Machine-learning estimates, not calculations

Within ML-estimated hybrid DFT (HSE06), Re on Ga's site next to a vacancy of Ga in wurtzite GaN [P63mc] (remark: shallow levels aren't counted) is found to have a transition level above valence band (+1/0) of 1.22 eV. As on O's site next to Cd on Hf's site in HfO2 [Pca21] was studied in surrogate hybrid DFT (HSE06) (remark: shallow levels aren't counted), where its transition level above valence band (-1/-2) equals 3.04 eV. Within estimated hybrid DFT (HSE06), a Na<sub>Hf</sub>-Vac<sub>O</sub> pair in HfZrO<sub>4</sub> [Pc, #7] (ordered alloy) (remark: shallow levels aren't counted) is found to have a transition level above valence band (+2/+1) of 0.65 eV. Within ML-hybrid DFT (HSE06), an Al<sub>Si</sub>-Vac<sub>Si</sub> pair in α-quartz SiO<sub>2</sub> (remark: shallow levels aren't counted) is found to have a transition level above valence band (-4/-5) of 6.27 eV. A Cl<sub>Si</sub>-Zr<sub>Si</sub> pair in 3C-SiC [F-43m, #216] was studied in ML-hybrid DFT (HSE06) (remark: shallow levels aren't counted), where its transition level above valence band (+1/0) equals 1.94 eV. Within estimated hybrid DFT (HSE06), a Mn<sub>i</sub>-O<sub>i</sub> pair in monoclinic Ga<sub>2</sub>O<sub>3</sub> (remark: shallow levels aren't counted) is found to have a transition level above valence band (+2/+1) of 1.83 eV. Within estimated hybrid DFT (HSE06), Nb on Zr's site next to interstitial N in monoclinic ZrO2 [P21/c] (remark: shallow levels aren't counted) is found to have a transition level above valence band (+3/+2) of 1.75 eV. Within ML-hybrid DFT (HSE06), a Cr<sub>Ge</sub>-F<sub>i</sub> pair in zinc-blende SiGe (ordered alloy) (remark: shallow levels aren't counted) is found to have a transition level above valence band (+1/-1) of 0.51 eV. A F<sub>O</sub>-Na<sub>Si</sub> pair in HfSiO<sub>4</sub> [I4<sub>1</sub>/amd, #141] was studied in ML-hybrid DFT (HSE06) (remark: shallow levels aren't counted), where its transition level above valence band (+1/0) equals 1.23 eV. Within surrogate hybrid DFT (HSE06), a pair made of Y at the Al position and a vanadium interstitial in w-AlN (remark: shallow levels aren't counted) is found to have a transition level above valence band (0/-1) of 5.19 eV. Within estimated hybrid DFT (HSE06), a C<sub>O</sub>-La<sub>Ge</sub> pair in alpha-quartz GeO<sub>2</sub> [P3<sub>1</sub>21, #152] (remark: shallow levels aren't counted) is found to have a transition level above valence band (0/-1) of 4.12 eV. Within estimated hybrid DFT (HSE06), Hf on Al's site next to Ni on Al's site in α-Al2O3 [R-3c] (remark: shallow levels aren't counted) is found to have a transition level above valence band (+1/0) of 1.53 eV.